amorphous Si18.84P11.62Ti0.94O68.6 by ML-r2SCAN with HSE06's shift (remark: a learned potential made the glass; this method failed a lab check) → predicted Tauc gap 5.02 eV